crystal  space group  method  result
orthorhombic La2 Lu2 Ru5 Y3  P2₁2₁2  ML-r2SCAN  incompressibility K 85 GPa
tetragonal As1 Au3 Nb20 Ta12 W4  P4/mmm  ML-r2SCAN  imaginary part of the dielectric function at 633 nm 22.2
tetragonal Ge1 O4 Si2  P4₂/mbc  ML-r2SCAN  electron effective mass m_e* along the c direction 0.62 m₀
orthorhombic La1 Pt2 Zr1  Cmc2₁  ML-r2SCAN  interband contribution to ε_2 at 2 eV 15.4
cubic SrS(100)/rutile CoF₂(100)  -  ML-r2SCAN+rVV10  interface dipole potential -1.46 eV
monoclinic Ca1 I4 Sn1  C2/m  ML-r2SCAN with spin–orbit coupling  SOC-induced conduction-band spin splitting 0.0 meV
orthorhombic Sb1 Te2 Y6  Amm2  ML-r2SCAN+rVV10  Debye temperature 273 K
P2O2(HfO3)  Cm  ML-r2SCAN+rVV10  electron DOS mass m_de 2.60 m₀
SrTiTeO6  P312  ML-r2SCAN  highest e_31,f under substrate clamping 0.168 C/m2
rhombohedral Au1 Cs4 La3 S8  R3̄m  ML-r2SCAN with spin–orbit coupling  E_g (r2SCAN+SOC) 0.93 eV
Ca24Sc3In6Ir2Ru4  P4/mmm  ML-r2SCAN  theoretical density 3.74 g cm⁻³
bcc Na(100)/hexagonal MnSb(101̄0)  -  ML-r2SCAN+rVV10  contact potential difference -2.02 eV